Estimates, from a fitted model

Datasheet — LaAl$_3$B$_4$O$_{12}$
ML-estimated highest zone-centre phonon frequency ........ 1400 cm⁻¹

Datasheet — NaCsPdN$_2$ [P-3m1, no. 164]
ML-estimated highest zone-centre phonon frequency ........ 860 cm⁻¹